Estimated by a model fitted to DFT

Ag$_{3}$AsS$_{4}$(010) (Pmn2$_{1}$)/RbLuS$_{2}$(0001) (R$\bar{3}$m) was studied in ML-estimated r2SCAN+rVV10, where its W$_{sep}$ equals 0.37 J m-2. InGaAs$_{2}$(001) (P$\bar{4}$m2) [zincblende (100)]/CdSe(110) (F$\bar{4}$3m) was studied in ML-estimated r2SCAN+rVV10, where its W$_{sep}$ equals 0.58 J m-2. Within ML-estimated r2SCAN+rVV10, rhombohedral RbLaS2(10-11) with a cubic ScRh3(110) overlayer (remark: this method failed a lab check: work of separation) is found to have a W$_{sep}$ of 1.22 J m-2. Within ML-estimated r2SCAN+rVV10, RbO(011) (Immm)/NaNO$_{3}$(10$\bar{1}$1) (R$\bar{3}$c) is found to have a W$_{sep}$ of 0.47 J m-2. Nb$_{3}$Te(100) (Pm$\bar{3}$n)/Mn$_{2}$Au(001) (I4/mmm) was studied in ML-estimated r2SCAN+rVV10, where its W$_{sep}$ equals 3.45 J m-2. Within ML-estimated r2SCAN+rVV10, YScO$_{3}$(110) (Pnma)/BiVO$_{4}$(010) (Pbcn) is found to have a W$_{sep}$ of 1.6 J m-2. ZrC(100) (Fm$\bar{3}$m)/Nb$_{5}$Ge$_{3}$(110) (I4/mcm) was studied in ML-estimated r2SCAN+rVV10, where its W$_{sep}$ equals 2.89 J m-2. Within ML-estimated r2SCAN+rVV10, Sr$_{2}$Nb$_{2}$O$_{7}$(010) (Cmc2$_{1}$)/BaZnO$_{2}$(01$\bar{1}$2) (P3$_{1}$21) is found to have a W$_{sep}$ of 0.97 J m-2. Within ML-estimated r2SCAN+rVV10, Cmc21 WP2(021) on Fm-3m Ag(111) is found to have a W$_{sep}$ of 1.55 J m-2. Within ML-estimated r2SCAN+rVV10, MoO$_{3}$(100) (Pnma)/Sb$_{2}$S$_{3}$(100) (Pnma) is found to have a W$_{sep}$ of 0.2 J m-2. Within ML-estimated r2SCAN+rVV10, TmNiSb(110) (F$\bar{4}$3m)/Ba$_{2}$CaWO$_{6}$(112) (I4/m) is found to have a W$_{sep}$ of 1.75 J m-2. Within ML-estimated r2SCAN+rVV10, BaCu$_{4}$S$_{3}$(011) (Cmcm)/BaSnO$_{3}$(110) (Pm$\bar{3}$m) is found to have a W$_{sep}$ of 1.07 J m-2. As(0001) (R$\bar{3}$m)/AlP(111)B (F$\bar{4}$3m) was studied in ML-estimated r2SCAN+rVV10 (remark: this method failed a lab check: work of separation), where its W$_{sep}$ equals 0.36 J m-2. Within ML-estimated r2SCAN+rVV10, Im-3m Li(110) on P-421c Pd4Se(110) is found to have a W$_{sep}$ of 2.94 J m-2. Ca(110) (Fm$\bar{3}$m)/ZnS(110) (F$\bar{4}$3m) was studied in ML-estimated r2SCAN+rVV10 (remark: this method failed a lab check: work of separation), where its W$_{sep}$ equals 1.71 J m-2. I41md NbP(001) on Fm-3m Au(100) was studied in ML-estimated r2SCAN+rVV10, where its W$_{sep}$ equals 3.73 J m-2.